Approximate values: calculated results with some random noise added.

In this work, the free energy of segregation to grain boundaries for a solid solution of tellurium in rhodium at a temperature of 700 K at the approximate DFT (r2SCAN) level is -0.88 eV.
Next is Ti in W at 800 K, where approximate DFT (r2SCAN) puts the free energy of segregation to grain boundaries at -0.05 eV.
In approximate DFT (r2SCAN), the free energy of segregation to grain boundaries associated with a solid solution of hydrogen in palladium at a temperature of 550 K is about -0.20 eV.
Density functional theory with approximate DFT (r2SCAN) puts the free energy of segregation to grain boundaries for a solid solution of hydrogen in palladium at a temperature of 550 K at -0.04 eV.
The value we adopt for the approximate DFT (r2SCAN) free energy of segregation to grain boundaries of a solid solution of palladium in copper at a temperature of 550 K is about -0.3 eV.
The approximate DFT (r2SCAN) prediction for the free energy of segregation to grain boundaries of a solid solution of sulfur in ruthenium at a temperature of 650 K is -1.58 eV.
The free energy of segregation to grain boundaries obtained with approximate DFT (r2SCAN) for a solid solution of cadmium in molybdenum at a temperature of 500 K is about -1.02 eV.
For reference, the approximate DFT (r2SCAN) free energy of segregation to grain boundaries for a solid solution of vanadium in silver at a temperature of 600 K is about 0.19 eV.
